# Learned estimates of DFT results

Compound & Space group & Case & Method & Remark & Result \\
\hline
CoAg$_3$IrSeBr$_9$ & Cm & - & ML-r²SCAN+rVV10 & - & P(E$_F$) 80 % \\
Ni (001) coating on FeB-type TiSi (110) & - & - & ML-r²SCAN+rVV10 & this method failed a lab check & θ$_c$ 66 deg \\
double perovskite Ca$_2$AlTaO$_6$ & - & - & ML-r²SCAN & - & total IR intensity 11014 km/mol \\
ordered Cs$_{0.75}$Li$_{0.25}$Pb & Cmcm & at T = 300 K & ML-r²SCAN & - & 50% quantile of the κ$_L$-weighted phonon frequency distribution 17.0 cm^-1 \\
LaCo2Ge2 & I4/mmm & (001) surface & ML-r²SCAN & - & direction-averaged surface stress (tensile positive) 1.02 N/m \\
ScNi6As2 & P4/mmm & - & ML-r²SCAN & - & 66 component of the elastic stiffness tensor in Voigt notation 47.2 GPa \\
strontium pyroantimonate (Sr$_2$Sb$_2$O$_7$) & Fd$\bar{3}$m & - & ML-r²SCAN+rVV10 & - & estimated lowest direct bandgap 0.64 eV \\
LiMnPu$_2$O$_8$ & Cmmm & - & ML-r²SCAN & - & N(E$_F$) 0.171 per eV per atom \\
Cs(H3VO4)(H2VO4) & P21/c & (10-2) surface & ML-r²SCAN & - & direction-averaged surface stress (tensile positive) 0.23 N/m \\
Ta$_4$Nb$_3$Pd & Pmmm & - & ML-r²SCAN & - & lateral contraction ratio ν 0.365 \\
P6$_3$/mmc CuS (0001) grown on Pm$\bar{3}$m SmRh (110) & - & - & ML-r²SCAN+rVV10 & - & ΔΦ (CuS relative to SmRh) 0.71 eV \\
Sc5Pd9Fe7 & P-6 & - & ML-r²SCAN & - & imaginary part of the interband dielectric function at 1.5 eV 27.1 \\